Approximate values from a learned model.

Crystal & Symmetry & System & Theory & Remark & Result \\
\hline
LiCuSnS3 & Pnma & interstitial H & ML-hybrid DFT (HSE06) & further charges may be stable & transition level above valence band (+1/0) 1.1 eV \\
In & I4/mmm & dilute Mn solute & ML-DFT (r2SCAN) & - & heat of solution from its element 0.4 eV \\